These calculated values have been blurred a little, so none is exact.

Applied to Fe substituting for Ga or In at the In$_{0.5}$Ga$_{0.5}$P/GaAs(001) interface (at a coverage of 1.56 × 10¹⁴ atoms cm⁻²), approximate DFT-r2SCAN gives the partitioning energy (bulk In$_{0.5}$Ga$_{0.5}$P minus bulk GaAs) as about -0.24 eV.
What does approximate DFT-r2SCAN give for the partition energy ΔE$_{part}$ (Si$_{0.5}$Ge$_{0.5}$ − Si) of S in place of Ge or Si at the interface of Si0.5Ge0.5 on Si(110) (1.19×10¹⁴ per cm²) (remark: the alloy is an ordered stand-in)? 0.0 eV.
The table lists the approximate DFT-HSE06 dopant energy in bulk Si relative to bulk Si$_{0.75}$Ge$_{0.25}$ for the Si/Si$_{0.75}$Ge$_{0.25}$(001) heterostructure with Te replacing an interfacial Ge or Si atom (at a coverage of 1.66 × 10¹⁴ atoms cm⁻²) (remark: the alloy is an ordered stand-in) as about -0.1 eV.
For Cu as an interstitial at the interface of In0.5Al0.5P on In0.5Ga0.5P(001) (1.55×10¹⁴ per cm²), approximate DFT-r2SCAN gives the partitioning energy (bulk In$_{0.5}$Al$_{0.5}$P minus bulk In$_{0.5}$Ga$_{0.5}$P) as -0.13 eV.
Going by approximate DFT-HSE06, the partitioning energy (bulk In$_{0.5}$Al$_{0.5}$P minus bulk In$_{0.5}$Ga$_{0.5}$P) for Mg replacing Al, Ga or In at the interface of In$_{0.5}$Al$_{0.5}$P grown on (001) In$_{0.5}$Ga$_{0.5}$P (at a coverage of 1.55 × 10¹⁴ atoms cm⁻²) should be 0.04 eV.
The short answer is that the approximate DFT-HSE06 partition energy ΔE$_{part}$ (in Ge relative to in Si) for Be in place of Ge or Si at the interface of Ge on Si(111) (1.95×10¹⁴ per cm²) is about -1.17 eV.
Here the partitioning energy (bulk Al$_{0.25}$Ga$_{0.75}$As minus bulk GaAs) for Mg substituting for Al or Ga at the Al$_{0.25}$Ga$_{0.75}$As/GaAs(001) interface (at a coverage of 1.56 × 10¹⁴ atoms cm⁻²) is given by approximate DFT-r2SCAN as 0.02 eV.
In the case of C in place of As or P at the interface of In0.5Ga0.5P on GaAs(001) (1.56×10¹⁴ per cm²), the partitioning energy (bulk In$_{0.5}$Ga$_{0.5}$P minus bulk GaAs) from approximate DFT-r2SCAN is about 0.23 eV.
In approximate DFT-r2SCAN, the partitioning energy (bulk Al$_{0.25}$Ga$_{0.75}$N minus bulk GaN) associated with Te in place of N at the interface of Al0.25Ga0.75N on GaN(0001) (2.85×10¹⁴ per cm²) is 0.30 eV.
Within approximate DFT-HSE06, the partition energy ΔE$_{part}$ (Si$_{0.5}$Ge$_{0.5}$ − Si) for Be replacing Ge or Si at the interface between Si$_{0.5}$Ge$_{0.5}$ and the Si(111) substrate (at a coverage of 1.95 × 10¹⁴ atoms cm⁻²) (remark: the alloy is an ordered stand-in) comes to about -0.7 eV.
Property: partition energy ΔE$_{part}$ (Si$_{0.5}$Ge$_{0.5}$ − Si); system: Sb replacing Ge or Si at the interface between Si$_{0.5}$Ge$_{0.5}$ and the Si(111) substrate (at a coverage of 1.95 × 10¹⁴ atoms cm⁻²) (remark: the alloy is an ordered stand-in); approximate DFT-HSE06 value: about 0.11 eV.
Density functional theory with approximate DFT-HSE06 puts the partitioning energy (bulk In$_{0.25}$Ga$_{0.75}$As minus bulk GaAs) for Cd substituting for Ga or In at the In$_{0.25}$Ga$_{0.75}$As/GaAs(001) interface (at a coverage of 1.56 × 10¹⁴ atoms cm⁻²) at -0.38 eV.
For Al in place of Ge or Si at the interface of Si0.75Ge0.25 on Si(001) (1.69×10¹⁴ per cm²) (remark: the alloy is an ordered stand-in), the partition energy ΔE$_{part}$ (Si$_{0.75}$Ge$_{0.25}$ − Si) expected from approximate DFT-r2SCAN is -0.40 eV.
